Output of a DFT surrogate for possibly hypothetical materials (not simulated directly)

Ag2CeS3 (space group I4/mmm) by ML-r²SCAN => ω_LO,max at Γ 303 cm-1
Zr2Ni (space group I4/mcm) by ML-r²SCAN => λ_dip (reflectance) 433 nm
AsS2 (space group P21), T/K = 300 by ML-r²SCAN+rVV10 => median mean free path Λ of thermal energy carriers 24 nm
Mn3Cu3MoP4Au (space group Pnma) by ML-r²SCAN => spin polarization P of the electric current 12 %
Y3Al8Cu3Si (space group Pmna) by ML-r²SCAN => E_form (SOC) -0.5 eV atom⁻¹
CoRuZn4 (space group P4/mmm) by ML-r²SCAN => Poisson's coefficient ν 0.31
film of Na(110) on corundum-type Al2O3(0001) by ML-r²SCAN+rVV10 => metal–substrate distance 1.6 angstrom
Mg2Zr3Ag6Cl19 (space group P4/mmm) by ML-r²SCAN+rVV10 => ω_p,min 0.2 eV